Machine-learning estimates

Na3BeBiP2 (P1, #1) by ML-r2SCAN -> bulk modulus B 29 GPa
TiCo5Te2 (I4/mmm, #139), (001) slab by ML-RPBE -> Ead of H using RPBE 0.3 eV
AgCd2AlS4 (I-42m, #121), vacant aluminum site, under the most favorable growth conditions for the defect by ML-r2SCAN with HSE06 band edges (remark: further charges may be stable) -> ΔHf (EF = E_VBM + Eg/2) 2.6 eV
Nb7Ir22In7 (C2/m, #12), (201) slab by ML-r2SCAN -> E_ads(H) from r2SCAN -0.8 eV
amorphous Ta47S27La26 oxide by ML-r2SCAN (remark: a learned potential made the glass) -> estimated Eg including tail states 3.8 eV
MgAlO(BO3) (Ccc2, #37) by ML-r2SCAN -> CBM effective mass 0.5 m0
CuAuTe4 (P2/c) by ML-HSE06 -> estimated bandgap energy 0.0 eV
bilayer Nb2PtS6 by ML-r2SCAN+rVV10 (remark: this method failed a lab check) -> interfacial work of separation 0.35 J/m²